AlSr₂PO₆ (I4/m, No. 87)
functional: ML-r²SCAN
mean linear thermal expansion at 300 K: 10.2 ppm/K

L21 AlMnCo₂
functional: ML-r2SCAN, quasi-harmonic to first order
mean linear thermal expansion at 300 K by r2SCAN: 10.4 10⁻⁶/K

Ba₂AgP₂Pd (P4/mmm, No. 123)
functional: ML-r2SCAN, quasi-harmonic to first order
mean linear thermal expansion at 300 K by r2SCAN: 15.7 10⁻⁶/K

Ba₅Sb₇Pd₆ (Pmm2, No. 25)
functional: ML-r2SCAN, quasi-harmonic to first order
mean linear thermal expansion at 300 K by r2SCAN: 14.9 10⁻⁶/K

CdRaO₂ (R3̄m, No. 166)
functional: ML-r2SCAN, quasi-harmonic to first order
mean linear thermal expansion at 300 K by r2SCAN: 12.7 10⁻⁶/K

Co₄Si₃ (Im3̄m, No. 229)
functional: ML-r2SCAN, quasi-harmonic to first order
mean linear thermal expansion at 300 K by r2SCAN: 9.8 10⁻⁶/K

Pd₁₆Se₇ (I4̄3m, No. 217)
functional: ML-r2SCAN, quasi-harmonic to first order
mean linear thermal expansion at 300 K by r2SCAN: 11.7 10⁻⁶/K

GaCuO₂ (R3̄m, No. 166)
functional: ML-r2SCAN, quasi-harmonic to first order
mean linear thermal expansion at 300 K by r2SCAN: 6.8 10⁻⁶/K

SbAsPt₂SeS (P2₁3, No. 198)
functional: ML-r²SCAN
mean linear thermal expansion at 300 K: 7.9 ppm/K

Ga₃Fe₅ (I4/mcm, No. 140)
functional: ML-r²SCAN
mean linear thermal expansion at 300 K: 14.5 ppm/K

BaNa6Zn2Mo2N8 (R3c)
functional: ML-r2SCAN, quasi-harmonic to first order
mean linear thermal expansion at 300 K by r2SCAN: 16.1 10⁻⁶/K

AgCaAs (P6₃mc, No. 186)
functional: ML-r2SCAN, quasi-harmonic to first order
mean linear thermal expansion at 300 K by r2SCAN: 17.2 10⁻⁶/K